## P-3m1 Co2AlSi2(01-11) on a C2/c BiVO4(010) substrate
ML-r²SCAN+rVV10 results
remark: this method failed a lab check
interfacial work of separation: 1.37 J/m2

## F-43m BP(111)A on a Fm-3m SrSe(100) substrate
ML-r²SCAN+rVV10 results
remark: this method failed a lab check
interfacial work of separation: 0.92 J/m2

## P21/c Pd7Se2(001) on Pnnm NiSb2(101)
ML-r²SCAN+rVV10 results
remark: this method failed a lab check
interfacial work of separation: 2.14 J/m2

## P6322 Ni3N(0001) on a Fd-3m Si(110) substrate
ML-r²SCAN+rVV10 results
remark: this method failed a lab check
interfacial work of separation: 4.03 J/m2